# Output of a DFT surrogate for real and hypothetical materials (not first-principles results)

formula  space group  theory  remark  result
amorphous hafnium yttrium boron oxide (Hf0.5Y0.29B0.21O1.75)  -  ML-r²SCAN+rVV10  a learned potential made the glass  formation energy -3.6 eV/atom
orthorhombic AgO3Ru(112) surface  #47  ML-r2SCAN meta-GGA  -  work function 5.7 eV
a-ScGeON (35.3 at.% Sc, 5.8 at.% Ge, 47.7 at.% O and 11.2 at.% N)  -  ML-r2SCAN meta-GGA  a learned potential made the glass  static dielectric constant 20
film of YPd3(110) on Ge3N4(10-10)  -  ML-r²SCAN+rVV10  this method failed a lab check  work of separation 2.9 J/m²